- crystalline Mo3Rh gate on a-HfO2, interfacial oxygen 4.5 nm⁻²: ML-r²SCAN (remark: a learned potential made the glass; this method failed a lab check) effective work function 4.51 eV
- Ti3TaSi4(100) surface (space group Pm): ML-r²SCAN vacuum work function 4.07 eV
- Ge0.54Mg0.36Y0.1OxNy glass (N/(N+O) = 0.36): ML-r²SCAN (remark: a learned potential made the glass) per-atom formation energy -1.92 eV atom⁻¹
- CoThCl6 (space group C2/c): ML-r2SCAN+U+rVV10 effective mass of holes 7.3 m0
- yttrium disilicide (10-10) [P6/mmm]/silver sulfate (111) [Fddd] Schottky contact: ML-r2SCAN+rVV10 with HSE06 band edges (remark: this method failed a lab check) Schottky barrier to the conduction band 1.30 eV
- BaY2TiO6 (space group Pnma), (001) surface, from the bulk band edges: ML-HSE06 ionization potential 5.96 eV
- PbY2Hg2 (space group I4/mmm): ML-r²SCAN formation energy per atom -0.54 eV atom⁻¹
- amorphous Sb71Co29 oxynitride with 39% N: ML-r2SCAN+rVV10 (remark: a learned potential made the glass) tensile modulus 64 GPa
- platinum silicide/diamond(110) stack: ML-r2SCAN with HSE06 band edges (remark: this method failed a lab check) Schottky barrier to the conduction band 4.41 eV
- C15H9ClO2 (space group P-1): ML-r2SCAN+rVV10 electron effective mass 6.4 m0
- molybdenum dioxide (100) [P42/mnm]/Al2AsP(100) [P-4m2] [zincblende (110)] Schottky contact: ML-r2SCAN+rVV10 with HSE06 band edges (remark: this method failed a lab check) Schottky barrier to the conduction band 1.09 eV
- Gd2CCl (space group P63/mmc): ML-r2SCAN, quasi-harmonic to first order r2SCAN-calculated average linear thermal expansivity at T = 300 K 12.8 ×10⁻⁶ K⁻¹
- Rb2KZn2Cl7 (space group I4/mmm): ML-r2SCAN+rVV10 effective mass of holes 1.98 m0
- CoPd7(101) surface (space group I4/mmm): ML-r²SCAN γ_surf 1.80 J m-2
- BaMg2Ag3(010) surface (space group C2/m): ML-r²SCAN γ_surf 0.68 J m-2
- Ba2H6MnO6 (space group P21/c): ML-r2SCAN+U+rVV10 electron effective mass 0.46 m0
- CsRb2P3H6Se3O9 (space group P21/c): ML-r²SCAN shear modulus G 7.0 GPa
- boron nitride (111)B [F-43m] grown on samarium oxysulfide (0001) [P-3m1]: ML-r2SCAN+rVV10 with HSE06 band edges (remark: 4f levels left out) ΔEv (film relative to the substrate) 0.67 eV
- Si0.03125Ge0.96875/In0.4375Ga0.5625P on InP(001): ML-HSE06+SOC (remark: this method failed a lab check) ΔEv (first layer relative to the second layer) 0.86 eV
- Sr9Ca7Be3Bi3H29 (space group Pm): ML-r²SCAN effective mass of holes 1.20 m0
- RbLuNi10Mo2O17 (space group P2/c), at 300 K: ML-r²SCAN monoisotopic lattice thermal conductivity 4.6 W/mK
- BaNd2CuO5 (space group P1): ML-r2SCAN+U (remark: without LO-TO splitting) highest phonon wavenumber at q = 0 (without LO–TO splitting) 613 cm-1
- Sn(100) on BN(110) (zinc blende structure): ML-r2SCAN+rVV10 (remark: this method failed a lab check) separation work 0.46 J m-2
- IrSn3 (space group Cmce), neutral tin vacancy, tin-rich environment: ML-PBEsol formation energy 1.20 eV